# Machine-learning estimates (not simulated directly)

With ML-HSE06, we obtain for TlYO₃ (space group P2₁/m, No. 11) an estimated VBM–CBM gap of 2.55 eV. With ML-HSE06, we obtain for CaNi₂O₂ (space group P6̄, No. 174) an estimated VBM–CBM gap of 0.96 eV. Calculations on RhTaO₄ (space group I4₁md, No. 109) with ML-HSE06 yield an estimated VBM–CBM gap of 2.75 eV. Calculations on Pt10H15ClCuN2O2Se (space group P-1) with ML-HSE06 yield an estimated VBM–CBM gap of 0.22 eV. Calculations on K6Cu6Mo3O10 (space group Cm) with ML-HSE06 yield an estimated VBM–CBM gap of 1.59 eV. Calculations on FrK₂PtO₂ (space group Pnnm, No. 58) with ML-HSE06 yield an estimated VBM–CBM gap of 1.60 eV. Calculations on Mg(SnO)4(PO4)4 (space group P1) with ML-HSE06 yield an estimated VBM–CBM gap of 4.32 eV. With ML-HSE06, we obtain for Cs6Cd9Ag2I26 (space group Cm) an estimated VBM–CBM gap of 2.95 eV. With ML-HSE06, we obtain for Na5Cd10Al4GaTe20 (space group Pmn21) an estimated VBM–CBM gap of 1.90 eV. With ML-HSE06, we obtain for Ca₂PrRuO₆ (space group C2/m, No. 12) (remark: 4f levels left out) an estimated VBM–CBM gap of 2.45 eV. Calculations on GaGePS (space group Pm, No. 6) with ML-HSE06 yield an estimated VBM–CBM gap of 1.51 eV. With ML-HSE06, we obtain for Y₃Ge₂SbSe₈ (space group C2/m, No. 12) an estimated VBM–CBM gap of 1.49 eV.